Calculated results with some random noise added

Nb on Hf's site next to Sc on Hf's site in monoclinic HfO2 was studied in approximate HSE06, where its transition level above valence band (+1/0) equals 0.18 eV. Within approximate HSE06, the S_O-V_Zn complex in wurtzite ZnO (space group P63mc) (remark: S_O–v_Zn(+4) can rearrange into a lower defect; S_O–v_Zn(+4) may not be converged; S_O–v_Zn can rearrange into a lower defect) is found to have a +4/+1 level relative to the VBM of 0.89 eV. The nearest-neighbour configuration of the Mg-on-B substitution and a single B vacancy in h-BN (space group P63/mmc) was studied in approximate HSE06 (remark: Mg_B–v_B(+1) can rearrange into a lower defect; Mg_B–v_B(0) can rearrange into a lower defect; Mg_B–v_B(0) has rearranged away from the named sites; Mg_B–v_B can rearrange into a lower defect), where its transition level for +1/0 relative to the VBM equals 0.57 eV. Within approximate HSE06, a complex of gold substituting for silicon and a boron atom occupying a silicon site in silicon is found to have a E(-1/-2) − E_VBM of 1.32 eV. Within approximate HSE06, Ga on As's site next to N on As's site in zinc-blende GaAs is found to have a ε(-1/-2) − E_V of 0.84 eV. Within approximate HSE06, a H_i interstitial beside the oxygen vacancy in Si2N2O (space group Cmc21) is found to have a -1/-2 ionization level above the VBM of 6.43 eV. Within approximate HSE06, a Ge_Y substitution next to an O interstitial in bixbyite Y2O3 (remark: Ge_Y–O_i(-1) is lower with its parts further apart) is found to have a ε(-1/-3) above the valence band maximum of 3.45 eV. Within approximate HSE06, a complex of Ti in place of one Mg atom and an extra, interstitial H atom in rock-salt MgO is found to have a position of the +3/+2 level above the VBM of 2.91 eV. Within approximate HSE06, interstitial hydrogen beside nitrogen substituting for oxygen in alpha-quartz SiO2 (remark: N_O–H_i(-2) is lower with its parts further apart) is found to have a ε(0/-2) − E_V of 7.55 eV. Within approximate HSE06, the nearest-neighbour pair of Zr on the Al sublattice and a single Ti atom replacing Al in α-Al2O3 is found to have a thermodynamic charge transition level (0/-1) from the valence band of 6.65 eV. Carbon replacing an oxygen atom in hexagonal La2O3 was studied in approximate HSE06 (remark: the host may rearrange around C_O(+6); C_O(+6) may not be converged; the host may rearrange around C_O(+4)), where its thermodynamic +6/+4 level above the valence band equals 2.98 eV. A vacant B site beside a C_As substitution in zinc-blende BAs was studied in approximate HSE06, where its transition level above valence band (-1/-2) equals 0.95 eV. W at a site normally held by Hf as a nearest neighbour of Sr substituting for Hf in HfZrO4 (space group Pc) (an ordered alloy) was studied in approximate HSE06, where its (0/-1) level measured from the valence band maximum equals 3.4 eV. Within approximate DFT-HSE06, vanadium on the Si site complexed with Mg on the Si site in 4H-silicon carbide (space group P63mc) is found to have a (−/2−) double acceptor level above the valence band of 1.36 eV. Substitutional Be on the Ga site directly beside a single Sc atom replacing Ga in wurtzite GaN was studied in approximate HSE06, where its transition level above valence band (0/-1) equals 0.58 eV. Sc replacing a Zr atom in m-ZrO2 was studied in approximate HSE06, where its transition level for 0/-1 relative to the VBM equals 0.38 eV.